Machine-learning estimates, not calculations

* film of NiSb2 (010) (Pnnm) on Mo (111) (Im-3m): ML-estimated r2SCAN+rVV10 work of separation 2.95 J m-2
* Fm-3m Ir(111) on R-3m B6O(0001): ML-estimated r2SCAN+rVV10 (remark: this method failed a lab check: work of separation) work of separation 4.56 J m-2
* film of Ni3Sn4 (100) (C2/m) on MoSi2 (001) (I4/mmm): ML-estimated r2SCAN+rVV10 work of separation 3.1 J m-2
* film of CdSe (11-20) (P6_3mc) on Ag2BaSnS4 (001) (I222): ML-estimated r2SCAN+rVV10 work of separation 0.7 J m-2
* film of Mo3Si (111) (Pm-3n) on Mo2C (101) (Pbcn): ML-estimated r2SCAN+rVV10 work of separation 5.08 J m-2
* film of Mo (100) (Im-3m) on SrSe (100) (Fm-3m): ML-estimated r2SCAN+rVV10 (remark: this method failed a lab check: work of separation) work of separation 1.27 J m-2
* film of NiSb (10-10) (P6_3/mmc) on HfO2 (111) (Fm-3m): ML-estimated r2SCAN+rVV10 (remark: this method failed a lab check: work of separation) work of separation 0.37 J m-2
* P-3m1 PtTe2(0001) on P-3m1 NiTe2(0001): ML-estimated r2SCAN+rVV10 work of separation 0.55 J m-2
* film of VNi3 (101) (I4/mmm) on TlSbTe2 (10-14) (R-3m): ML-estimated r2SCAN+rVV10 (remark: this method failed a lab check: work of separation) work of separation 3.04 J m-2
* film of ZrB2 (11-20) (P6/mmm) on CaS (100) (Fm-3m): ML-estimated r2SCAN+rVV10 (remark: this method failed a lab check: work of separation) work of separation 1.05 J m-2
* film of Ti (10-10) (P6_3/mmc) on Bi2Te2S (0001) (R-3m): ML-estimated r2SCAN+rVV10 (remark: this method failed a lab check: work of separation) work of separation 2.53 J m-2
* Ir(111) on NiSi(210) (MnP structure): ML-estimated r2SCAN+rVV10 (remark: this method has passed no lab check, and failed one on pairs that react) work of separation 4.1 J m-2